Estimates for ideal, clean interfaces

## antimony trisulfide (100) deposited on strontium oxide (100)
surrogate r2SCAN+rVV10 results
ideal work of separation (W_sep): 0.4 J/m^2

## cobalt disilicide (110) deposited on NiMnSb (110)
surrogate r2SCAN+rVV10 results
ideal work of separation (W_sep): 2.7 J/m^2

## magnesium diboride (10-10) deposited on NdCd (100)
surrogate r2SCAN+rVV10 results
ideal work of separation (W_sep): 3.6 J/m^2

## Pm-3m ZrRh3(100) on F-43m GaP(100)
surrogate r2SCAN+rVV10 results
remark: this method failed a lab check: work of separation
ideal work of separation (W_sep): 4.1 J/m^2

## Cu2ZnSiTe4 (110) deposited on Cu2CdGeTe4 (110)
surrogate r2SCAN+rVV10 results
ideal work of separation (W_sep): 1.2 J/m^2

## iron platinum (001) deposited on tantalum diboride (0001)
surrogate r2SCAN+rVV10 results
ideal work of separation (W_sep): 6.1 J/m^2

## copper disulfide (100) deposited on cubic carbon (100)
surrogate r2SCAN+rVV10 results
remark: this method failed a lab check: work of separation
ideal work of separation (W_sep): 2.7 J/m^2

## C2/c CaGa4O7(100) on P42/mnm MgF2(101)
surrogate r2SCAN+rVV10 results
ideal work of separation (W_sep): 1.4 J/m^2

## hafnium oxide (001) [Pbca] deposited on ZnO2H2 (101)
surrogate r2SCAN+rVV10 results
ideal work of separation (W_sep): 1.3 J/m^2

## bismuth (01-12) deposited on mercury polonide (110)
surrogate r2SCAN+rVV10 results
ideal work of separation (W_sep): 0.8 J/m^2

## bismuth (01-12) deposited on ruthenium dioxide (100)
surrogate r2SCAN+rVV10 results
ideal work of separation (W_sep): 0.9 J/m^2

## hexagonal copper aluminum oxide (10-10) deposited on silicon (100)
surrogate r2SCAN+rVV10 results
ideal work of separation (W_sep): 1 J/m^2

## niobium (100) deposited on ruthenium (10-11)
surrogate r2SCAN+rVV10 results
ideal work of separation (W_sep): 5.2 J/m^2

## Co2AlSi2 (0001) deposited on neodymium oxide (0001)
surrogate r2SCAN+rVV10 results
remark: this method failed a lab check: work of separation
ideal work of separation (W_sep): 1.7 J/m^2

## Ta5B6 (010) deposited on titanium disilicide (010) [Cmcm]
surrogate r2SCAN+rVV10 results
ideal work of separation (W_sep): 4.5 J/m^2

## molybdenum (110) deposited on copper gallium diselenide (101)
surrogate r2SCAN+rVV10 results
remark: this method failed a lab check: work of separation
ideal work of separation (W_sep): 2.4 J/m^2

## P-43m Cu3TaTe4(110) on Fd-3m Ge(110)
surrogate r2SCAN+rVV10 results
ideal work of separation (W_sep): 1 J/m^2

## Fm-3m Pt(100) on F-43m AlAs(110)
surrogate r2SCAN+rVV10 results
remark: this method failed a lab check: work of separation
ideal work of separation (W_sep): 3.4 J/m^2

## tetragonal yttrium disilicide (103) deposited on sodium chloride (110)
surrogate r2SCAN+rVV10 results
remark: this method failed a lab check: work of separation
ideal work of separation (W_sep): 0.4 J/m^2

## Zr(0001) on NbO(110) (niobium monoxide structure)
surrogate r2SCAN+rVV10 results
remark: this method has passed no lab check, and failed one on pairs that react
separation work: 3.8 J/m^2

## Sb2Te (0001) deposited on bismuth niobate (010)
surrogate r2SCAN+rVV10 results
remark: this method failed a lab check: work of separation
ideal work of separation (W_sep): 0.2 J/m^2

## scandium antimonide (100) deposited on Nb5Te4 (100)
surrogate r2SCAN+rVV10 results
ideal work of separation (W_sep): 0.2 J/m^2

## tetrapalladium sulfide (110) deposited on platinum manganese (001)
surrogate r2SCAN+rVV10 results
ideal work of separation (W_sep): 3.8 J/m^2

## nickel antimonide (10-10) deposited on PdGa (100)
surrogate r2SCAN+rVV10 results
ideal work of separation (W_sep): 1.6 J/m^2